Q: What does ML-RPBE give for a (113)-oriented tetragonal RhFe3Zn8Zr8 surface (P4mm)?
A: The energy of adsorption of OH (GGA-RPBE) is -1.82 eV.

Q: What does ML-RPBE give for a (10-10)-oriented hexagonal TlDy2N surface (P6_3/mmc)?
A: The RPBE-calculated hydrogen adsorption energy ΔE_H* is -0.47 eV.